ML estimates for materials that may not exist (not calculations):

[ML-DFT-r2SCAN] Ca3(BO3)(PO4) [Cm]: vibrational Helmholtz energy A_vib at 298 K = 62 meV atom⁻¹
[ML-r²SCAN+rVV10] MgCdPo2 [P-4m2]: vibrational Helmholtz energy A_vib at 298 K = -68 meV atom⁻¹
[ML-DFT-r2SCAN] calcium magnesium zinc phosphide Ca2MgZn2P3 [C2/c]: vibrational Helmholtz energy A_vib at 298 K = -8 meV atom⁻¹
[ML-r²SCAN+U] manganese aluminum titanium oxide MnAl2TiO6 [R3]: vibrational Helmholtz energy A_vib at 298 K = 62 meV atom⁻¹
[ML-r²SCAN+U+rVV10] W2OF8 [P1]: vibrational Helmholtz energy A_vib at 298 K = 19 meV atom⁻¹
[ML-r²SCAN+U] Y2Fe3O8 [P-1]: vibrational Helmholtz energy A_vib at 298 K = 40 meV atom⁻¹
[ML-r²SCAN+rVV10] barium strontium indium arsenide Ba2SrIn2As4 [C2/m]: vibrational Helmholtz energy A_vib at 298 K = -53 meV atom⁻¹
[ML-DFT-r2SCAN] C11H10N2O [Cc]: vibrational Helmholtz energy A_vib at 298 K = 191 meV atom⁻¹
[ML-DFT-r2SCAN] TlSeH [P21/m]: vibrational Helmholtz energy A_vib at 298 K = -6 meV atom⁻¹
[ML-DFT-r2SCAN] LaIn6Co3Po12Te [C2/m]: vibrational Helmholtz energy A_vib at 298 K = -77 meV atom⁻¹
[ML-DFT-r2SCAN] Al-V-Pd-Pt compound Al2V2Pd3Pt [P-3m1]: vibrational Helmholtz energy A_vib at 298 K = -17 meV atom⁻¹
[ML-DFT-r2SCAN] CsHoBeF6 [P21/m]: vibrational Helmholtz energy A_vib at 298 K = 14 meV atom⁻¹